Approximate values: calculated results with some random noise added.

The ε(0/+1) − E_v obtained with approximate r2SCAN for a substitutional B atom paired with a substitutional Se atom in Si-I is 1.0 eV.
Within approximate HSE06 + SOC, the CBM of the second layer relative to the first layer for the ZnSe1−xTex (x = 0.6875)/MgSe1−xTex (x = 0.3125) heterojunction, (001) orientation, at the in-plane lattice constant of InP comes to about -0.07 eV.
For the unrelaxed interfacial cleavage energy for monolayer GaTe on NbS2, the approximate r2SCAN+rVV10 value is 0.12 J m-2.
For the MoxW1−xS2 (x = 0.5)/GeSe vdW heterojunction (remark: this method failed a lab check: barrier for holes), the VBM of the bottom layer relative to the top layer expected from approximate r2SCAN+rVV10 with HSE06 band edges is about 1.1 eV.
The approximate HSE06 data give the energy barrier for migration within the (1 0 0) plane for interstitial Ru (Ru_i) diffusion in monoclinic HfO2 (q=+1, unpaired electrons: 1) as 2.9 eV.
With the approximate HSE06 + SOC functional, the CBM of the second layer relative to the first layer for the GaN/AlxGa1−xN (x = 0.1875) heterojunction, (0001) orientation, at the in-plane lattice constant of ZnO works out to 0.3 eV.
With approximate HSE06, the E_b for neutral pair from neutral constituents (isolated defects minus complex) for a Sr atom occupying a La lattice site paired with a Sr atom occupying a La lattice site in rhombohedral perovskite AlLaO3 is 0.02 eV.
Approximate HSE06 | a Cl atom occupying an O lattice site paired with a Cu atom occupying a Zn lattice site in wurtzite ZnO | E_b for (Cl_O–Cu_Zn)^× from Cl_O^• + Cu_Zn^× + e⁻ (isolated defects minus complex) | 0.93 eV
Approximate r2SCAN+rVV10 with HSE06 band edges predicts the VBM of the bottom layer relative to the top layer for the MoSe2/MoxW1−xTe2 (x = 0.75) vdW heterojunction (remark: this method failed a lab check: barrier for holes) to be 0.7 eV.
Here the E(d = 3.69 Å) − E(nearest pair) for q = -2 (lowest found) for a B atom occupying a Si lattice site paired with a N-on-O antisite defect in Si2N2O (Cmc21, #36) is given by approximate r2SCAN as -0.3 eV.
At the approximate HSE06 level, the E_c − ε(−2/−1) for a B atom occupying a C lattice site paired with a Sc atom occupying a Si lattice site in 4H-SiC (P63mc, #186) (remark: B_C–Sc_Si can rearrange into a lower defect) is 0.95 eV.
Note that the approximate HSE06 + SOC VBM of the first layer relative to the second layer for the HgxMg1−xTe (x = 0.25)/CdTe heterojunction, (001) orientation, at the in-plane lattice constant of CdTe is -0.08 eV.
At the approximate r2SCAN level, the VBM of InAs relative to GaSb for the interface of InAs grown on (001) GaSb is -0.4 eV.
For the ZrSSe/PtTe2 vdW heterojunction (remark: unreliable, as it has next to no gap), the approximate r2SCAN+rVV10 with HSE06 band edges CBM of the top layer relative to the bottom layer is -0.79 eV.
System: N migration by the vacancy mechanism in SrTiO3 (I4/mcm, tetragonal, on O's site, paired with a vacancy of O, charge +1) (remark: The test that the top is a first-order saddle didn't settle); functional: approximate r2SCAN; barrier to long-range migration in three dimensions: about 1.82 eV.
System: an interfacial C_Ge or C_Si defect in the Si0.5Ge0.5/Si(001) heterostructure (1.69×10¹⁴ cm⁻²) (remark: the alloy is an ordered stand-in); functional: approximate r2SCAN; E(solute at interface) − E(solute in bulk Si0.5Ge0.5): about -0.18 eV.
Entry for an Al atom occupying a Zr lattice site paired with a La atom occupying a Zr lattice site in ZrHfO4 (Pc, #7, atomically ordered alloy) (remark: the host may rearrange around Al_Zr–La_Zr(0)): approximate HSE06 E_c − ε(−2/0) = 4.3 eV.
For a Si atom occupying an As lattice site paired with an As-site vacancy in cubic BAs (F-43m, #216) (remark: Si_As–v_As(-2) can rearrange into a lower defect; v_As(-1) can rearrange into a lower defect), we find the approximate HSE06 E_b for (Si_As–V_As)′′ from Si_As′ + V_As′ (isolated defects minus complex) to be about -0.50 eV.
